Rough figures, taken from calculations and perturbed at random

β-SiC, B on C's site | approximate HSE06 | thermodynamic charge transition level (+1/0) from the valence band: 0.07 eV
bixbyite Y2O3, complex of an Al atom occupying an Y site and a Ca atom occupying an Y site | approximate HSE06 (remark: the host may rearrange around Al_Y–Ca_Y(+1); the host may rearrange around Ca_Y(+1)) | complex binding energy with E_F at the host's own trapped hole's level: 0.25 eV
HfSiO4 (I41/amd), F-on-O substitution immediately neighbouring the H interstitial | approximate HSE06 (remark: the host may rearrange around F_O–H_i(-2)) | transition level below conduction band (0/-2): 1.1 eV
anatase TiO2, mobile interstitial Li [+1] | approximate HSE06 | migration enthalpy (in all three dimensions): 0.37 eV